Rough figures, taken from calculations and perturbed at random

When the Al monovacancy with the Ge-on-Al substitution as its nearest neighbour in wurtzite AlN in P63mc is calculated with approximate HSE06, the depth of the -1/-2 level below the CBM is 2.67 eV.